Estimates for ideal, clean interfaces

Task: estimate the surrogate r²SCAN+rVV10 result for CaMg₂N₂(0001) covered by InSe(0001) (P6₃/mmc).
Answer: interface separation energy 0.41 J/m²

Task: estimate the surrogate r²SCAN+rVV10 result for SrPd₂(110) covered by LaRu₂(100).
Answer: interface separation energy 2.68 J/m²

Task: estimate the surrogate r²SCAN+rVV10 result for KLaS₂(0001) covered by RbAgO(110).
Answer: interface separation energy 0.4 J/m²

Q: What does surrogate r²SCAN+rVV10 give for Si₃Ge(210) [diamond structure (310)] covered by TmTl(111) (remark: this method failed a lab check: work of separation)?
A: The interface separation energy is 2.64 J/m².

Task: estimate the surrogate r²SCAN+rVV10 result for Cmcm ScGe(001) on P4/nmm LaOCl(001) (remark: this method failed a lab check: work of separation).
Answer: interface separation energy 0.5 J/m²

Task: estimate the surrogate r²SCAN+rVV10 result for Bi₂S₃(100) covered by ScRh₃(100) (remark: this method failed a lab check: work of separation).
Answer: interface separation energy 2.07 J/m²

Q: What does surrogate r²SCAN+rVV10 give for P63/mmc Lu(10-10) on F-43m AgI(110) (remark: this method failed a lab check: work of separation)?
A: The interface separation energy is 1.91 J/m².

Task: estimate the surrogate r²SCAN+rVV10 result for As₂SO₆(001) covered by LaOS(201).
Answer: interface separation energy 0.49 J/m²